# Machine-learning estimates for real and hypothetical materials

[ML-r²SCAN] TaNb2Ru (F-43m): plasmonic FOM (−Re ε/Im ε) at 633 nm = 0.19
[ML-r²SCAN] Cu4Sr5La (P4/mmm, no. 123): plasmonic FOM (−Re ε/Im ε) at 633 nm = 0.41
[ML-r²SCAN] Mg6Al19BiTe5Pd4 (P4/mmm): plasmonic FOM (−Re ε/Im ε) at 633 nm = 0.08
[ML-r²SCAN] Pd2PtY3 (Cmmm, no. 65): plasmonic FOM (−Re ε/Im ε) at 633 nm = 0.51